crystal & space group & system & theory & median τ of heat-carrying phonons [ps] \\
\hline
orthorhombic FrKThF6 & Immm & 300 K & ML-DFT-r2SCAN & 4.2 \\
monoclinic Ca4YBeAl3O11 & Cm & 300 K & ML-DFT-r2SCAN & 1.87 \\
cubic CaIn2O4 (calcium indate) & Fd-3m & 300 K & ML-DFT-r2SCAN & 38.6 \\
LaAuO3 & Pbcm & at 300 K & ML-DFT-r2SCAN & 26.4 \\
LiFe(AsO4)(OH) & P-1 & at 300 K & ML-r2SCAN+U & 9.2 \\
orthorhombic MgCuBiS4 & Pnma & 300 K & ML-r2SCAN+rVV10 & 16.7 \\
triclinic Lu3Y13O24 & P1 & 300 K & ML-r2SCAN+U & 34.7 \\
Y2MnAlSe6 & P21212 & at 300 K & ML-r2SCAN+rVV10 & 6.4 \\
BaGe4I4 & I4/mcm & at 300 K & ML-DFT-r2SCAN & 5.5 \\
rhombohedral As2Te2S & R-3m & 300 K & ML-r2SCAN+rVV10 & 4.9 \\
Ag2ScInSe4 & I-4 & at 300 K & ML-r2SCAN+rVV10 & 4.5 \\
RbSmS2 & R-3m & at 300 K & ML-r2SCAN+rVV10 & 11.8 \\
monoclinic NaInS3 & P2_1/c & 300 K & ML-r2SCAN+rVV10 & 5.7 \\
Ba3BiFeTi3O12 & R3m & at 300 K & ML-r2SCAN+U & 2.72 \\
Mg3TeSe2 & Cc & at 300 K & ML-DFT-r2SCAN & 50 \\
monoclinic CdZnS4 & P2_1/c & 300 K & ML-DFT-r2SCAN & 19.0 \\